Please note that all values here are machine-learned estimates of the indicated method's results, not actual calculations or measurements. Some random noise has been added.

The ML-predicted DFT-r2SCAN functional places the work of separation after relaxation for the Au(111)/Pt-terminated delafossite-type PtCoO2(0001) interface after the addition of F impurities at 4.2e14 cm⁻² (remark: not checked against measurements) at about 1.6 J/m².
The value we adopt for the ML-predicted DFT-HSE06 pairing energy for neutral defects (isolated defects minus complex) of a Ga_Ca-Cr_i pair in CaF2 (Fm-3m, No. 225) is 1.5 eV.
The interstitial trapping energy (energy before capture minus energy after, neutral charge states throughout) for the dopant-decorated vacancy SV in α-germanium after capturing interstitial Ag, according to ML-predicted DFT-HSE06, is 3.2 eV.
The ML-predicted DFT-r2SCAN functional places the segregation energy (best interface site versus semiconductor bulk, negative values favour pile-up) for interstitial S at the boundary between Ge(001) and a film of ErSi (remark: an idealized interface) at -2.7 eV.
Based on ML-predicted DFT-r2SCAN, the solute segregation energy (energy with the dopant at its preferred interface site less that with it in the semiconductor) for F at an interstitial site at the Si(110) face beneath a layer of ZrB12 (remark: an idealized interface) is estimated at -1.08 eV.
Question: For a hafnium substitutional on indium adjacent to a hydrogen interstitial in CuAu-type In0.5Ga0.5As (modeled as an ordered alloy), what is the binding energy Eb (positive means attraction) for neutral pair from neutral constituents in ML-predicted DFT-HSE06? Answer: 1.1 eV.
The segregation energy per dopant atom for an extra Sc atom between lattice sites at the interface of Si(001) with an overlayer of Mo3Ge (remark: an idealized interface), according to ML-predicted DFT-r2SCAN, is -2.99 eV.
The binding energy (positive if they attract) (between neutral defects) that ML-predicted DFT-HSE06 assigns to Ag on Ge's site next to Ti on Ge's site in diamond-cubic Ge (Fd-3m) is about 1.15 eV.
ML-predicted DFT-r2SCAN predicts the segregation energy for the H_i defect at the HfRu/Si(110) interface (remark: an idealized interface) to be -1.2 eV.
